A fitted model's guesses for real and hypothetical materials:

ML-r2SCAN run on RbCO2F (P21/m) finished: mean electron mass = 0.69 m_e
ML-r2SCAN+U run on PdCoSbO6 (C2/c) finished: mean electron mass = 5.4 m_e
ML-r2SCAN+U run on CuCo4InZrBaO10 (P-1) finished: mean electron mass = 5.8 m_e
ML-r2SCAN+rVV10 run on NbAgBaSe4 (P21/m) finished: mean electron mass = 1.67 m_e